Properties predicted by machine learning for materials that may not exist (not calculations):

ML-r2SCAN with HSE06 band edges predicts that Si on Ga's site in Ca6GaN5 (P63/mcm) (in the growth that favours it most) (remark: further charges may be stable) has a formation energy with Fermi level in mid gap of -0.51 eV. ML-r2SCAN with HSE06 band edges gives H at an interstitial site in ZnGaON (Pca2₁) (under the most favorable growth conditions for the defect) (remark: further charges may be stable) a formation energy with Fermi level in mid gap of 0.87 eV. ML-r2SCAN+rVV10 predicts that a neutral Se monovacancy in Mn₂ScSe₆ (C2/m) (selenium chemical potential at its upper limit) has a formation energy of 0.88 eV. ML-HSE06 gives a F dopant on an O site in Rb₃OI (P6₃/mmc) (remark: further charges may be stable) a transition level above valence band (0/-1) of 2.76 eV. ML-r2SCAN with HSE06's shift gives amorphous silver-selenium-sulfur (11 at.% Ag, 66 at.% Se and 23 at.% S) (remark: a learned potential made the glass; this method failed a lab check) an estimated Tauc gap of 1.00 eV. ML-r2SCAN predicts that In₄Fe₂₄Cu₃Au₉ (Imm2) has a bulk modulus of 139 GPa. ML-r2SCAN+rVV10 predicts that La₆NpScSe₈ (P-3) has an estimated band gap of 0.00 eV. ML-r2SCAN and r2SCAN+rVV10 predicts that TlSmTe₂ (R-3m) has an electronic permittivity of 9.0. ML-r2SCAN+rVV10 with HSE06 band edges gives a Ca dopant on a Cd site in CdSe (F-43m) (under the most favorable growth conditions for the defect) (remark: further charges may be stable) a formation energy with Fermi level in mid gap of 0.65 eV. ML-r2SCAN+rVV10 predicts that amorphous Si₃₄.₇Ba₄.₇Al₃.₄O₁₃.₂N₄₄ (remark: a learned potential made the glass) has a Young's modulus of 164 GPa. an ML model of a dielectric-dependent hybrid with spin–orbit coupling gives NaNbO3/SrZrO3 on KTaO3(001) (remark: this method failed a lab check) a hole barrier from the first layer into the second of 0.52 eV. ML-r2SCAN gives Fe3Mo8Si5 (Pm-3m) (remark: without LO-TO splitting) a highest zone-center phonon of 375 cm-1. ML-HSE06 predicts that interstitial Mn in Mg₆MnS₈ (Fm-3m) (remark: further charges may be stable) has a transition level above valence band (0/-1) of 1.88 eV. ML-HSE06 gives RbK₃SeS (R-3m) a formation energy of -1.18 eV/atom. an ML model of a dielectric-dependent hybrid with spin–orbit coupling gives a β-Ga₁.₇₅In₀.₂₅O₃/β-AlInO₃ heterostructure on a (010) β-Ga₂O₃ substrate (remark: this method failed a lab check) a hole barrier from the first layer into the second of -0.09 eV. ML-r2SCAN+rVV10 predicts that amorphous yttrium-tantalum-phosphorus (35 at.% Y, 25 at.% Ta and 40 at.% P) (remark: a learned potential made the glass) has a density of 7.09 g/cm³.